Calculated results with some random noise added

Q: What does approximate HSE06 give for P_i(+1) in SiGe in F-43m (ordered zinc-blende)?
A: The long-range migration barrier (in all three dimensions) is 0.46 eV.

Q: What does approximate HSE06 give for F on the O site paired with a O vacancy carrying total charge +1 in polar orthorhombic HfO2 (remark: At the highest saddle the closed shell isn't the lowest electronic state; If the spin changes on the way, to 2 unpaired electrons, the barrier in r2SCAN could be as low as 2.42 eV; If the spin changes on the way, to 2 unpaired electrons, the barrier in HSE06 could be as low as 2.57 eV; In r2SCAN, in the smaller cell, this record's own spin lies at only 1.73 eV at the highest saddle of the path with 2 unpaired electrons)?
A: The hopping barrier for long-range diffusion (along [0 0 1]) is 3.21 eV.

Q: What does approximate r2SCAN give for Cu-site Al with an adjacent Cu vacancy in fcc Cu?
A: The hopping barrier for long-range diffusion (in all three dimensions) is 0.84 eV.

Task: estimate the approximate r2SCAN result for diffusing Al interstitials in the +1 charge state in bulk 2H-WS2 (remark: r2SCAN's barrier changed by -0.12 eV from the smaller supercell to the larger, so it may not be converged in the cell's size).
Answer: rate-limiting migration barrier (within the (0 0 1) plane) 1.71 eV

Task: estimate the approximate r2SCAN result for the Ta_Ti–V_Ti complex in TiSi2 (C54).
Answer: energy barrier for diffusion (excluding formation) (in all three dimensions) 4.54 eV

Task: estimate the approximate r2SCAN result for Au interstitial, q = +1 in HfSiO4 (zircon-type).
Answer: migration barrier (along [0 0 1]) 0.21 eV

Task: estimate the approximate r2SCAN result for the Ni_Zn–V_Zn complex [-2] in wurtzite ZnO (unpaired electrons: 2).
Answer: kinetic barrier to long-range diffusion (within the (0 0 1) plane) 1.16 eV

Q: What does approximate r2SCAN give for Zn migration by the interstitial mechanism in LaAlO3 in R-3c (rhombohedral, charge +2)?
A: The migration enthalpy (in all three dimensions) is 0.71 eV.